Q: What does ML-r²SCAN+U+rVV10 give for KPbCrBr6 (space group P312)?
A: The hole mass (in the ab plane) is 7 m_e.

Q: What does ML-r2SCAN meta-GGA give for Zn2HfO4 (space group C2/m)?
A: The Poisson ratio is 0.31.

Q: What does ML-r2SCAN meta-GGA give for NdYTeO6 (space group P2_12_12_1)?
A: The cohesive energy is 5.8 eV/atom.

Q: What does ML-r2SCAN meta-GGA give for cesium graphite (space group Fddd)?
A: The elastic constant (C11) is 445 GPa.

Q: What does ML-r2SCAN meta-GGA give for Ag5Mg4Au (space group P4/mmm)?
A: The bulk over shear modulus is 3.1.

Task: estimate the ML-HSE06 hybrid DFT result for Cs6CaMg3NbO4F11 (space group P2/m).
Answer: estimated band gap with spin-orbit coupling 4.8 eV

Q: What does ML-r2SCAN meta-GGA give for La7Sb2Ir19Rh2 (space group C2/m)?
A: The absorption of a small sphere in water (400 to 700 nm) is 12 μm²/μm³.

Task: estimate the ML-r2SCAN meta-GGA result for CaCu6Sb2 (space group P4/mmm).
Answer: cohesive energy 3.5 eV/atom